Machine-learning estimates, not calculations

* I4/mmm TaNi2 (001)/R-3m RbHoO2 (10-11) junction: estimated r²SCAN+rVV10 (remark: this method failed a lab check: work of separation) ideal work of separation 0.7 J/m2
* Ibam V6Si5(010) on P2/c ScNbO4(010): estimated r²SCAN+rVV10 (remark: this method failed a lab check: work of separation) ideal work of separation 1.5 J/m2
* I4/mcm Ni2B(101) on P-6m2 NbN(10-12): estimated r²SCAN+rVV10 ideal work of separation 4 J/m2
* Fd-3m Bi2Ru2O7(111) on Fm-3m Ir(111): estimated r²SCAN+rVV10 ideal work of separation 2.4 J/m2
* I4/mcm CoSn2(101) on Fd-3m YIr2(110): estimated r²SCAN+rVV10 ideal work of separation 3.2 J/m2
* Cmcm LaRh (001)/F-43m AlSb (100) junction: estimated r²SCAN+rVV10 (remark: this method failed a lab check: work of separation) ideal work of separation 2.1 J/m2
* Cmcm NiB (010)/Fm-3m Co2MnGe (100) junction: estimated r²SCAN+rVV10 ideal work of separation 4.7 J/m2
* Pm-3m ZrRh3(111) on R-3m B6O(0001): estimated r²SCAN+rVV10 (remark: this method failed a lab check: work of separation) ideal work of separation 4.7 J/m2
* P63/mmc Sr (0001)/P63/mmc La (0001) junction: estimated r²SCAN+rVV10 ideal work of separation 1.2 J/m2
* P63/mmc AlTi4N3 (0001)/I-4 Cu2ZnSnS4 (100) junction: estimated r²SCAN+rVV10 (remark: this method failed a lab check: work of separation) ideal work of separation 3.2 J/m2
* P42/mnm MoO2 (001)/P63/mmc TiSe (10-10) junction: estimated r²SCAN+rVV10 ideal work of separation 1.7 J/m2
* F-43m ZnSe(100) on Pna21 ZnSiN2(010): estimated r²SCAN+rVV10 ideal work of separation 0.8 J/m2
* Ca (001) bonded to thortveitite-type Y2Si2O7 (110): estimated r²SCAN+rVV10 (remark: this method failed a lab check: a work of adhesion's change between two substrates) ideal work of separation 1 J/m2
* P63/m Nb3S4 (10-10)/Fm-3m TaN (100) junction: estimated r²SCAN+rVV10 ideal work of separation 1.9 J/m2
* F-43m AlSb (110)/Fm-3m NiO (100) junction: estimated r²SCAN+rVV10 ideal work of separation 0.7 J/m2
* Fm-3m Cs2TeBr6 (100)/P212121 GeF2 (100) junction: estimated r²SCAN+rVV10 ideal work of separation 0.2 J/m2
* P63/mcm Zr5Al3C (10-10)/P63/mmc MoSe2 (0001) junction: estimated r²SCAN+rVV10 (remark: this method failed a lab check: work of separation) ideal work of separation 0.9 J/m2
* P6/mmm MgB2(10-11) on Fm-3m TaN(100): estimated r²SCAN+rVV10 ideal work of separation 2.4 J/m2
* R-3m B13C2 (01-12)/I4/mmm TiAl3 (001) junction: estimated r²SCAN+rVV10 ideal work of separation 4.6 J/m2
* Pnnm Ti2Se (100)/I-42d CuInS2 (101) junction: estimated r²SCAN+rVV10 (remark: this method failed a lab check: work of separation) ideal work of separation 2.7 J/m2
* Pm-3m TiRe (111)/Fm-3m GeTe (111) junction: estimated r²SCAN+rVV10 (remark: this method failed a lab check: work of separation) ideal work of separation 3.3 J/m2
* Pb(111) on LiF(110) (rock salt structure): estimated r²SCAN+rVV10 (remark: this method failed a lab check: a work of adhesion's change between two substrates) ideal work of separation 0.3 J/m2
* Fd-3m HfMo2 (100)/Fm-3m YH2 (110) junction: estimated r²SCAN+rVV10 ideal work of separation 3.1 J/m2
* Im-3m Mo(111) on F-43m GaSb(111)A: estimated r²SCAN+rVV10 (remark: this method failed a lab check: work of separation) ideal work of separation 3.1 J/m2
* I41/amd Mo2N (101)/Pm-3m CsPbBr3 (110) junction: estimated r²SCAN+rVV10 (remark: this method failed a lab check: work of separation) ideal work of separation 1.4 J/m2
* I4/mcm Zr2Si (101)/Fm-3m Na2Te (110) junction: estimated r²SCAN+rVV10 (remark: this method failed a lab check: work of separation) ideal work of separation 0.9 J/m2
* Pnma TiB (210)/F-43m InP (110) junction: estimated r²SCAN+rVV10 (remark: this method failed a lab check: work of separation) ideal work of separation 2 J/m2
* Fd-3m YIr2 (100)/I4/mmm In (001) junction: estimated r²SCAN+rVV10 ideal work of separation 2.7 J/m2
* Im-3m Fe(110) on Pm-3m ZrRu(111): estimated r²SCAN+rVV10 ideal work of separation 4.1 J/m2
* I4/mmm Y2BiO2 (103)/Im-3m Fe (100) junction: estimated r²SCAN+rVV10 ideal work of separation 2.1 J/m2
* Pm-3m TiRu (111)/I4/mmm WSi2 (001) junction: estimated r²SCAN+rVV10 ideal work of separation 5.1 J/m2
* Cr (110) bonded to Mo-terminated rhombohedral MoB2-type MoB2 (0001): estimated r²SCAN+rVV10 (remark: this method has passed no lab check, and failed one on pairs that react) ideal work of separation 4.7 J/m2